Estimated by a model fitted to DFT

crystal	symmetry	system	functional	binding energy of the complex (positive if bound) for Fermi level at the host's own trapped hole's level [eV]
monoclinic HfO2	P21/c, #14	Se dopant on an O site complexed with a Sn dopant on a Hf site	ML-predicted HSE06	-0.08